Surrogate-model predictions

With ML-predicted r2SCAN+rVV10, we obtain for the scandium phosphate (100) (zircon structure)–silver(001) interface (remark: this method failed a lab check: a work of adhesion's change between two substrates) a work of separation of 0.6 J/m². With ML-predicted r2SCAN+rVV10, we obtain for the trigonal ditantalum nitride (11-2-1)/hexagonal magnesium(0001) interface a work of separation of 2.5 J/m². With ML-predicted r2SCAN+rVV10, we obtain for Cmcm YGe3(010) on R-3m NaN3(11-20) (remark: this method failed a lab check: work of separation) a work of separation of 0.7 J/m². Calculations on the tetragonal diplatinum silicide (101)/tetragonal titanium aluminide (101) interface with ML-predicted r2SCAN+rVV10 yield a work of separation of 3.4 J/m². Calculations on the tetragonal protactinium(101)/rhombohedral GST124(0001) interface with ML-predicted r2SCAN+rVV10 (remark: this method failed a lab check: work of separation) yield a work of separation of 2.2 J/m². With ML-predicted r2SCAN+rVV10, we obtain for Fdd2 Y3Ge5(010) on R-3 SbI3(01-12) (remark: this method failed a lab check: work of separation) a work of separation of 1.1 J/m². With ML-predicted r2SCAN+rVV10, we obtain for the tetragonal niobium phosphide (001)/orthorhombic aluminum titanate (011) interface (remark: this method failed a lab check: work of separation) a work of separation of 1.4 J/m². With ML-predicted r2SCAN+rVV10, we obtain for the hexagonal titanium(10-11)/hexagonal tungsten diselenide (0001) interface (remark: this method failed a lab check: work of separation) a work of separation of 1.5 J/m². With ML-predicted r2SCAN+rVV10, we obtain for the monoclinic lanthanum tantalate (100)/orthorhombic strontium stannate (001) interface a work of separation of 1.5 J/m². With ML-predicted r2SCAN+rVV10, we obtain for the orthorhombic platinum silicide (101)/cubic rubidium oxide (111) interface (remark: this method failed a lab check: work of separation) a work of separation of 0.7 J/m². With ML-predicted r2SCAN+rVV10, we obtain for the rhombohedral PtCoO2(0001)/orthorhombic Ta3S2(010) interface a work of separation of 2.4 J/m². With ML-predicted r2SCAN+rVV10, we obtain for R-3m Bi(0001) on Immm Sr2PdO3(001) (remark: this method failed a lab check: work of separation) a work of separation of 0.4 J/m².